Machine-learning estimates, not calculations

cubic diamond (C), complex of a Pt atom occupying a C site and a K interstitial by estimated HSE06 -> defect-pair binding energy for Pt_C(0) + K_i(+1) → Pt_C–K_i(+1) 0.94 eV
litharge-type SnO, nearest-neighbor pair of Ti in place of one Sn atom and La substituting for Sn by surrogate HSE06 -> binding energy associated with La_Sn(-1) + Ti_Sn(0) → La_Sn–Ti_Sn(-1) 0.1 eV
crystalline InGaZnO4, with Ga and Zn ordered in rows, Al_Zn substitutional defect adjacent to the Ca_Ga substitutional defect by surrogate HSE06 -> complex binding energy for total charge +1 0.14 eV
monoclinic HfO2, In on the Hf sublattice and the O_i defect on neighbouring sites by ML-HSE06 -> binding energy evaluated at the host's own trapped hole's level 0.45 eV